To the reader: each result here is what a machine-learned model estimates the named functional would give, not a calculation or measurement. Some random noise has been added.

In this work, the solute segregation energy (energy with the dopant at its preferred interface site less that with it in the semiconductor) for the a-Si0.9Ge0.1O2/Si(001) interface with molybdenum at an interstitial site (remark: an idealized interface; a learned potential made the glass) at the surrogate DFT (r2SCAN) level is about -0.8 eV.
Modelling the Ga_Ge substitutional defect at the interface of Sn (white tin) on Ge(001) (remark: an idealized interface) with surrogate DFT (r2SCAN), one finds that the dopant segregation energy (best interface site relative to the semiconductor interior, negative if the interface is preferred) is -0.35 eV.
The value we adopt for the surrogate r2SCAN+rVV10 separation energy per unit area (after relaxation, impurity kept on the side that minimizes the energy) of the Cr(110)/B-type pentoxide-structured Ta2O5(111) boundary decorated with fluorine at an areal density of 10.0 nm^-2 (remark: this method failed a lab check: a work of adhesion's change between two substrates) is about 0.7 J m⁻².
Question: For Ruᵢ-Sb_Sc in C-type Sc₂O₃, what is the Eb (neutral pair from neutral constituents, > 0 is attractive) in surrogate hybrid DFT (HSE06)? Answer: 0.8 eV.
Turning to an interstitial Ni atom next to a C dopant on a Cd site in zinc-blende cadmium telluride (F-43m), the surrogate hybrid DFT (HSE06) E_bind (neutral pair from neutral constituents, energy cost of separating the pair) amounts to 1.76 eV.
The surrogate DFT (r2SCAN) prediction for the work of separation (relaxed separated slabs minus the joined interface, per unit area, with the impurity on its preferred side) of Hf-terminated aluminium diboride-structured HfB2(0001) coated with CuAu(101), with oxygen at a dose of 1.0e15 cm^-2 at the boundary (remark: not checked against measurements) is 0.1 J m⁻².
For the vacancy-centred GaV cluster in diamond-cubic germanium with one nickel atom in an interstitial position attached, surrogate hybrid DFT (HSE06) gives the capture energy (drop in energy on adding one neutral interstitial to the neutral cluster) as 3.3 eV.
Here the interfacial segregation energy for nitrogen on the Si sublattice sitting between the Tl film and the Si(001) surface (remark: an idealized interface) is given by surrogate DFT (r2SCAN) as -1.63 eV.
As for α-Ge containing one nitrogen atom in an interstitial position attached to a vacancy whose nearest neighbours include four Sn, the sequential binding energy (energy with which the preformed neutral cluster holds one further neutral interstitial) with surrogate hybrid DFT (HSE06) comes out at 2.72 eV.
Modelling the fluorine-hydrogen pair (F_i–H_Te) in zinc telluride with surrogate hybrid DFT (HSE06), one finds that the Eb (neutral pair from neutral constituents, isolated defects minus complex) is about 2.28 eV.
Turning to sulfur at a site normally held by Ge at an interface site in the NbSi2 (CrSi2 type)/Ge(110) stack (remark: an idealized interface), the surrogate DFT (r2SCAN) best-site segregation energy amounts to -2.74 eV.
Density functional theory with surrogate hybrid DFT (HSE06) puts the pairing energy for neutral pair from neutral constituents (energy released on pairing) for a complex of a substitutional bismuth impurity at the aluminum site and an aluminum interstitial in zinc blende aluminium arsenide at 0.4 eV.
Estimated dopant segregation energy (best interface site relative to the semiconductor interior, negative if the interface is preferred) for an extra nickel atom between lattice sites placed at the Sr5Ge3-on-Ge(110) interface (remark: an idealized interface) (surrogate DFT (r2SCAN)): -1.4 eV.
In surrogate DFT (r2SCAN), the work of separation associated with W(110) in contact with anti-CdI2-structured Nb2C(0001) across an interface containing chromium at a dose of 3.5e14 cm^-2 (remark: not checked against measurements) is about 4.1 J m⁻².
